Approximate values from a learned model for real and hypothetical materials (not first-principles results).

- Ca2TiAl5 (I4/mmm): ML-r2SCAN meta-GGA interband part of Im ε(ω) at a photon energy of 2 eV 25.4
- La<sub>3</sub>Fe<sub>2</sub>Sb<sub>4</sub> (lanthanum iron antimonide) (Pmm2, orthorhombic): ML-r2SCAN meta-GGA interband part of Im ε(ω) at a photon energy of 2 eV 14.6
- intermetallic Mg<sub>3</sub>MoAl (Fmmm, orthorhombic): ML-r2SCAN meta-GGA interband part of Im ε(ω) at a photon energy of 2 eV 19.8
- Ba<sub>2</sub>TlZn<sub>5</sub>AgAu<sub>12</sub> (P4/mmm, tetragonal): ML-r2SCAN meta-GGA interband part of Im ε(ω) at a photon energy of 2 eV 16.1
- intermetallic Ba<sub>3</sub>Ag<sub>2</sub>Zn<sub>9</sub> (Immm, orthorhombic): ML-r2SCAN meta-GGA interband part of Im ε(ω) at a photon energy of 2 eV 15.4
- intermetallic Y<sub>7</sub>Al (Fm-3m, cubic): ML-r2SCAN meta-GGA interband part of Im ε(ω) at a photon energy of 2 eV 13.3
- Ra<sub>2</sub>CuAs (radium copper arsenide) (Amm2, orthorhombic): ML-r2SCAN meta-GGA interband part of Im ε(ω) at a photon energy of 2 eV 9.6
- intermetallic ScThZn<sub>3</sub> (C2/m, monoclinic): ML-r2SCAN meta-GGA interband part of Im ε(ω) at a photon energy of 2 eV 24.3